Machine-learning estimates, not calculations

According to estimated r2SCAN+rVV10, P63/mmc Ti3Al(10-10) on Fm-3m TaC(100) has an interfacial work of separation of 3.3 J/m2.

At the estimated r2SCAN+rVV10 level, a hexagonal La10Si8O3 (10-10)/cubic NiMnSb (110) stack shows an interfacial work of separation of 2 J/m2.